# Estimates from a network trained on simulations

ML-r²SCAN with spin–orbit coupling run on AgGdGe₂O₆ [C2/c, No. 15] finished: spin-orbit-induced spin splitting in the conduction band = 0.0 meV
ML-r²SCAN with spin–orbit coupling run on SrB5O7F3 [Cmc21] finished: spin-orbit-induced spin splitting in the conduction band = 0.0 meV
ML-r²SCAN with spin–orbit coupling run on CsAs2AtO8 [C2/m] finished: spin-orbit-induced spin splitting in the conduction band = 0.0 meV
ML-r²SCAN with spin–orbit coupling run on Sr₂BeZrS₅ [Cmc2₁, No. 36] finished: spin-orbit-induced spin splitting in the conduction band = 0.0 meV
ML-r²SCAN with spin–orbit coupling run on FrLi₂ICl₂ [Cmcm, No. 63] finished: spin-orbit-induced spin splitting in the conduction band = 0.0 meV
ML-r²SCAN with spin–orbit coupling run on P₆H₇N₂TlO₆ [P1̄, No. 2] finished: spin-orbit-induced spin splitting in the conduction band = 0.0 meV
ML-r²SCAN with spin–orbit coupling run on Sr3Ca3As2P4 [P-62m] finished: spin-orbit-induced spin splitting in the conduction band = 0.0 meV
ML-r²SCAN with spin–orbit coupling run on DyInTeS₂ [P2₁/m, No. 11] finished: spin-orbit-induced spin splitting in the conduction band = 0.0 meV
ML-r²SCAN with spin–orbit coupling run on FrYP2O7 [P21/c] finished: spin-orbit-induced spin splitting in the conduction band = 0.0 meV
ML-r²SCAN with spin–orbit coupling run on LiGa₂PN₄ [I4̄2m, No. 121] finished: spin-orbit-induced spin splitting in the conduction band = 0.0 meV
ML-r²SCAN with spin–orbit coupling run on CaP₂S₆ [C2/c, No. 15] finished: spin-orbit-induced spin splitting in the conduction band = 0.0 meV
ML-r²SCAN with spin–orbit coupling run on Tl₃PaSn₂S₆ [C2/m, No. 12] finished: spin-orbit-induced spin splitting in the conduction band = 0.0 meV